Neural-network predictions for possibly hypothetical materials.

AlSb₀.₅₆₂₅P₀.₄₃₇₅/Ga₀.₂₅In₀.₇₅As heterojunction, strained to In₀.₈₇₅Al₀.₁₂₅As (001); ML-HSE06+SOC (remark: this method failed a lab check); conduction band offset ΔEc (positive if lower in AlP₀.₄₃₇₅Sb₀.₅₆₂₅): -0.83 eV
plutonium lead selenide (PuPbSe₄) [C2/m, #12]; ML-r²SCAN+rVV10; estimated bandgap: 0.00 eV